## ZnBeS2 in I4_122
ML-r²SCAN results
minimum lattice thermal conductivity: 1.15 W/(m K)